Output of a DFT surrogate for known or invented materials.

Task: estimate the ML-r²SCAN result for Sr5Yb3Ga4Co3Si3 (space group I41/a, #88).
Answer: Young modulus 66 GPa

Task: estimate the ML-GGA-PBEsol result for Sr3Hf3PdAuN5 (space group P1).
Answer: density of states at the Fermi level 0.186 per eV per atom

Task: estimate the ML-r²SCAN result for YNi2Al (space group I-4m2, #119).
Answer: bulk resistivity × electron mean free path 12.8 ×10⁻¹⁶ Ω m²

Q: What does ML-r²SCAN+rVV10 and r²SCAN give for AgCd2InSe4 (space group I-42m, #121)?
A: The maximum thickness-shear electromechanical coupling coefficient k² is 3.2 %.